Source of all values: a machine-learned model estimating the named method's output, not calculations or measurements. Some random noise has been added.

For a system consisting of the nearest-neighbour configuration of substitutional Ta on the Zn site and F substituting for O in wurtzite ZnO, the ML-HSE06 defect binding energy (pair and separate parts all uncharged, positive means bound) is -0.64 eV.
Entry for substitutional P on the O site directly beside an extra H atom between lattice sites in Cu2O: ML-HSE06 neutral-pair binding energy = 1.8 eV.
Our ML-HSE06 estimate of the defect binding energy (pair and separate parts all uncharged, positive means bound) for the first-neighbour pair formed by F occupying one N site and Bi at a site normally held by N in wurtzite GaN is 0.5 eV.
In the case of an extra Cl atom between lattice sites and an interstitial Fe atom side by side in ZnO (P63mc), the pair dissociation energy (energy needed to split the neutral pair into isolated neutral defects) from ML-HSE06 is about 2.96 eV.
The association energy (energy released on pairing, with all species neutral) for a complex of one Te atom in place of a host O atom and Br occupying one O site at nearest-neighbour separation in bixbyite Sc2O3, according to ML-HSE06, is 0.0 eV.
With ML-HSE06, the pair dissociation energy (energy needed to split the neutral pair into isolated neutral defects) for a complex of the Ce vacancy and P at a site normally held by Ce at nearest-neighbour separation in CeO2 (Fm-3m) is 2.8 eV.
The value we adopt for the ML-HSE06 pairwise binding energy of a single Hf atom replacing Te directly beside one Y atom in place of a host Te atom in monolayer MoTe2 (remark: all defects neutral) is 0.69 eV.
The ML-HSE06 value of the complex binding energy (sum of the two neutral formation energies minus that of the neutral pair) for the V_O defect in the first coordination shell of interstitial Al in Sc2O3 (Ia-3) is 1.3 eV.
The binding energy (separated minus paired, all defects neutral) that ML-HSE06 assigns to a defect pair in monolayer MoS2 with As on the S sublattice next to one Cu atom adsorbed on the sheet is 1.9 eV.
Note on the 1NN complex of S occupying one N site with the Hf interstitial in bulk hexagonal BN (remark: all defects neutral): pairwise binding energy with ML-HSE06 is 1.5 eV.
The association energy (energy released on pairing, with all species neutral) that ML-HSE06 assigns to a defect pair in rutile TiO2 with a single Mo atom replacing Ti next to the Ru_i defect is 1.7 eV.
